Ga2PdO5 (space group C2/m)
functional: ML-r²SCAN+rVV10
energy of formation: -1.48 eV/atom

BiTa on amorphous HfO2
functional: ML-r²SCAN
remark: a learned potential made the glass
unrelaxed work of separation: 0.27 J/m²

a-AgTeSe (atomic ratio Ag:Te:Se = 25:68:7)
functional: ML-r²SCAN+rVV10
remark: a learned potential made the glass
Young's modulus: 29.9 GPa

MoMgTeO6 (space group P21212), substitutional N on the O site (N(O))
functional: ML-r²SCAN+rVV10 with HSE06 band edges
remark: further charges may be stable
transition level above valence band (+1/0): 1.23 eV

amorphous SiO2–HfO2 dielectric stack incorporating a layer of Tb–P–O with cation fractions of 75% Tb and 25% P
functional: ML-r²SCAN
remark: a learned potential made the glass; this method failed a lab check; the HfO2 is largely crystalline
threshold shift: -0.359 V

Li10MnVO7 (space group P3m1)
functional: ML-r²SCAN+U
estimated band gap: 1.76 eV

amorphous Si97Ac3 oxide
functional: an ML model of a learned potential
density: 2.29 g/cm³

InNb3N (111) surface (space group Pm-3m)
functional: ML-r²SCAN
work function: 4.55 eV